Machine-learning estimates, not calculations

a γ′-Cu3Al (100)/tetragonal Fe2B (101) junction was studied in ML-predicted r²SCAN+rVV10, where its interfacial work of separation equals 3.17 J m-2.

a tetragonal CrO2 (100)/δ-Ni2Si (100) junction was studied in ML-predicted r²SCAN+rVV10, where its interfacial work of separation equals 2.01 J m-2.